ML estimates for real and hypothetical materials.

Calculations on VBaSe3 (#20) with ML-r²SCAN+rVV10 yield a B0 of 41.8 GPa.
Calculations on SnSr4Se2Te3 (#166) with ML-DFT-r2SCAN yield a B0 of 40.0 GPa.
Calculations on YThAs2 (P3) with ML-DFT-r2SCAN yield a B0 of 92 GPa.
Calculations on Ir4TaTi (#12) with ML-r²SCAN+rVV10 yield a B0 of 312 GPa.
Calculations on Ir4Ni2Hf2B (#139) with ML-DFT-r2SCAN yield a B0 of 263 GPa.
Calculations on CuTe (#160) with ML-DFT-r2SCAN yield a B0 of 57 GPa.
With ML-DFT-r2SCAN, we obtain for EuBO3 (Pna21) a B0 of 118 GPa.
With ML-r²SCAN+rVV10, we obtain for Ca8V3Fe3As7S5 (I212121) a B0 of 66 GPa.
Calculations on CoPd2Fe5 (Cmmm) with ML-DFT-r2SCAN yield a B0 of 180 GPa.
With ML-r²SCAN+rVV10, we obtain for zinc blende PtC a B0 of 234 GPa.
Calculations on Mg29Ca8Y2S40 (Pmm2) with ML-DFT-r2SCAN yield a B0 of 68 GPa.
Calculations on NbZr2N (#12) with ML-DFT-r2SCAN yield a B0 of 157 GPa.
Calculations on CuNiSi2 (C2/m) with ML-DFT-r2SCAN yield a B0 of 156 GPa.
With ML-DFT-r2SCAN, we obtain for Ta4ScC4 (#12) a B0 of 249 GPa.
With ML-DFT-r2SCAN, we obtain for Ta2Ti3C4 (#164) a B0 of 251 GPa.
Calculations on Pd7Zn2VScY (#111) with ML-DFT (LDA) yield a B0 of 166 GPa.
Calculations on Zr4TiMn6Fe6 (Cm) with ML-DFT-r2SCAN yield a B0 of 107 GPa.
With ML-DFT-r2SCAN, we obtain for Al2Mg13O16 (#12) a B0 of 168 GPa.
Calculations on Zn3Sc13BO3 (#156) with ML-DFT-r2SCAN yield a B0 of 91 GPa.
With ML-r²SCAN+rVV10, we obtain for FeInSr2O6 (#1) a B0 of 144 GPa.
Calculations on Al29O16 (#166) with ML-DFT-r2SCAN yield a B0 of 126 GPa.
Calculations on SnFe3Y2Si4 (#3) with ML-DFT-r2SCAN yield a B0 of 108 GPa.
Calculations on Pb3Cd2La2O5 (#218) with ML-DFT-r2SCAN yield a B0 of 59 GPa.
Calculations on Ba4Si23 (#223) with ML-DFT-r2SCAN yield a B0 of 75 GPa.